Surrogate-model predictions

PdSi(011) [Pnma] deposited on BaHfN₂(001) [P4/nmm]; surrogate r2SCAN+rVV10 (remark: this method failed a lab check: work of separation); work of separation 1.3 J/m²
I4/mcm Ni2B(211) on C2/m NbTe2(20-1); surrogate r2SCAN+rVV10; work of separation 1.3 J/m²
YPo(100) [Fm3̄m] deposited on SiO₂(001) [I4̄2d]; surrogate r2SCAN+rVV10 (remark: this method failed a lab check: work of separation); work of separation 1.7 J/m²
P6/mmm TaB2(10-11) on Pm-3m Ni3Ge(110); surrogate r2SCAN+rVV10; work of separation 4.4 J/m²
I4/mmm SrGa4(112) on Pm-3m SrTiO3(100); surrogate r2SCAN+rVV10 (remark: this method failed a lab check: work of separation); work of separation 1 J/m²
YGe₃(010) [Cmcm] deposited on BaZnF₄(110) [Cmc2₁]; surrogate r2SCAN+rVV10 (remark: this method failed a lab check: work of separation); work of separation 2.1 J/m²
ScTe(101̄0) [P6₃/mmc] deposited on Mo(110) [Im3̄m]; surrogate r2SCAN+rVV10; work of separation 1.5 J/m²
AuZn(111) [Pm3̄m] deposited on HfB₂(101̄1) [P6/mmm]; surrogate r2SCAN+rVV10; work of separation 2.6 J/m²
ErMg(100) [Pm3̄m] deposited on LaCu₂(101̄1) [P6/mmm]; surrogate r2SCAN+rVV10; work of separation 2.2 J/m²
MnTe(0001) [P6₃/mmc] deposited on AlAs(111)B [F4̄3m]; surrogate r2SCAN+rVV10; work of separation 0.8 J/m²
ZrRu(110) [Pm3̄m] deposited on NbPd₃(101) [I4/mmm]; surrogate r2SCAN+rVV10; work of separation 4.7 J/m²
HoHg(100) [Pm3̄m] deposited on SiTe₂(011̄1) [P3̄m1]; surrogate r2SCAN+rVV10; work of separation 2.7 J/m²
Pnma ZrPtGe(001) on Fm-3m Fe3Al(100); surrogate r2SCAN+rVV10; work of separation 3.9 J/m²
HfW₂(111) [Fd3̄m] deposited on YbIn(111) [Pm3̄m]; surrogate r2SCAN+rVV10; work of separation 4.1 J/m²
Ni₃P(110) [I4̄] deposited on TaN(112̄0) [P6̄2m]; surrogate r2SCAN+rVV10; work of separation 2.2 J/m²
Pnnm CaCl2(110) on P63mc BeO(10-10); surrogate r2SCAN+rVV10; work of separation 0.6 J/m²
La(0001) [P6₃/mmc] deposited on Pd₃Sn(111) [Pm3̄m]; surrogate r2SCAN+rVV10; work of separation 2.9 J/m²
YSi₂(101̄0) [P6/mmm] deposited on BaSnO₃(100) [Pm3̄m]; surrogate r2SCAN+rVV10 (remark: this method failed a lab check: work of separation); work of separation 1.5 J/m²
LaRhO₃(001) [Pnma] deposited on Rb₂S(110) [Fm3̄m]; surrogate r2SCAN+rVV10; work of separation 1 J/m²
ScNiSb(110) [F4̄3m] deposited on BaAgP(101̄0) [P6₃/mmc]; surrogate r2SCAN+rVV10; work of separation 1.2 J/m²
P4/nmm SnO(001) on Fm-3m LiI(100); surrogate r2SCAN+rVV10; work of separation 0.2 J/m²
Mo₂GaC(101̄2) [P6₃/mmc] deposited on TiO₂(100) [P4₂/mnm]; surrogate r2SCAN+rVV10 (remark: this method failed a lab check: work of separation); work of separation 1.5 J/m²
Nb₂Se(100) [C2/m] deposited on Ti₂AlN(101̄0) [P6₃/mmc]; surrogate r2SCAN+rVV10; work of separation 1.5 J/m²
NbB₂(0001) [P6/mmm] deposited on Ti₅Al₂C₃(0001) [R3̄m]; surrogate r2SCAN+rVV10; work of separation 7.5 J/m²
BaPd(010) [Cmcm] deposited on Ni₃S₂(101̄1) [R32]; surrogate r2SCAN+rVV10; work of separation 1.4 J/m²
Au(100) [Fm3̄m] deposited on YSi₂(101) [I4₁/amd]; surrogate r2SCAN+rVV10; work of separation 2.8 J/m²
P42/mnm IrO2(110) on Pnma ThS2(100); surrogate r2SCAN+rVV10 (remark: this method failed a lab check: work of separation); work of separation 2 J/m²
interface between Be(0001) and ZnTiO₃(0001); surrogate r2SCAN+rVV10 (remark: this method failed a lab check: a work of adhesion's change between two substrates); work of separation 1.1 J/m²
KBr(100) [Fm3̄m] deposited on CrSi₂(101̄0) [P6₂22]; surrogate r2SCAN+rVV10; work of separation 0.7 J/m²
P4/mmm MnIr(112) on Pm-3m MgPd(111); surrogate r2SCAN+rVV10; work of separation 3.5 J/m²
C2/c Ba2ZnO3(001) on Fd-3m ZnAl2O4(100); surrogate r2SCAN+rVV10; work of separation 2.3 J/m²
YSi₂(001) [I4₁/amd] deposited on SiTe₂(0001) [P3̄m1]; surrogate r2SCAN+rVV10; work of separation 0.6 J/m²